Every entry in this file is a machine-learned estimate of what the listed functional would return, not a calculated or measured result. Some random noise has been added.

Density functional theory with ML-HSE06 puts the stepwise interstitial binding energy for diamond-cubic Ge containing interstitial silver attached to the vacancy-dopant cluster Te4V (remark: all defects neutral) at 1.0 eV.
The table lists the ML-HSE06 complex binding energy for neutral pair from neutral constituents (energy cost of separating the pair) for a complex of hydrogen at a substitutional site and strontium at a substitutional site in α-germanium as about 2.66 eV.
The predicted E$_{bind}$ for neutral defects (positive means attraction) for the B$_{\mathrm{Ge}}$-Cd$_{\mathrm{Ge}}$ complex in α-germanium, using ML-HSE06, is 0.3 eV.
With exchange and correlation described by ML-HSE06, the attachment energy (one extra neutral interstitial joining a neutral cluster, positive if bound) for hydrogen at an interstitial site trapped by a complex of one vacancy and three B on adjoining lattice sites in diamond-cubic Ge (Fd-3m) is 2.9 eV.
The E_bind (positive means attraction) for neutral defects obtained with ML-HSE06 for Al on Ge's site next to Y on Ge's site in diamond-cubic Ge (Fd-3m) is about 1.2 eV.
In the ML-HSE06 description of the Bi_Si-W_i associate in zincblende SiGe (alloy in an ordered configuration), the binding energy (positive if they attract) (between neutral defects) is -0.3 eV.
In the ML-HSE06 description of B on Si's site next to In on Ge's site in zinc-blende SiGe (F-43m, an ordered alloy), the association energy for neutral defects (positive if bound) is 0.28 eV.
Modelling Cd on Si's site next to Fe on Si's site in zinc-blende SiGe (F-43m, an ordered alloy) with ML-HSE06, one finds that the binding energy (positive if they attract) (between neutral defects) is 0.4 eV.
In this work, the binding energy (isolated defects minus complex) for neutral defects for Re on Si's site next to interstitial Cu in diamond cubic Si (Fd-3m) at the ML-HSE06 level is about 1.8 eV.
ML-HSE06 pair binding energy (positive = bound) for neutral defects for Co on Si's site next to interstitial Ti in diamond cubic Si (Fd-3m): about 2.7 eV.
Within ML-HSE06, the pairing energy for neutral defects (energy cost of separating the pair) for the Naᵢ–Co(Ge) center in zinc-blende Si₀.₅Ge₀.₅ (alloy in an ordered configuration) comes to 1.4 eV.
The entry for the O-Re pair (O(Si)–Re(Si)) in diamond cubic silicon (No. 227) records the ML-HSE06 binding energy (positive if they attract) (between neutral defects) as 2.0 eV.
For the binding energy (neutral defects, positive if bound) for Se on Si's site next to interstitial Ru in diamond cubic Si (Fd-3m), the ML-HSE06 value is about 0.6 eV.
ML-HSE06 E_bind for neutral defects (positive = bound) for the O_i–Li_Ge complex in Ge (germanium): 1.24 eV.
With the ML-HSE06 functional, the pair binding energy (energy cost of separating the pair) for neutral defects for a pair made of vanadium on the Si site and Zr on the Ge site in zinc-blende Si0.5Ge0.5 (F-43m, ordered arrangement of the alloy atoms) works out to 2.3 eV.
Going by ML-HSE06, the E_bind (energy cost of separating the pair) for neutral pair from neutral constituents for Taᵢ-Zn_Si in zincblende Si₀.₅Ge₀.₅ (F4̄3m, #216, modeled as an ordered alloy) should be 1.61 eV.
At the ML-HSE06 level, the binding energy (positive if they attract) (between neutral defects) for interstitial niobium next to interstitial chromium in silicon is 1.1 eV.
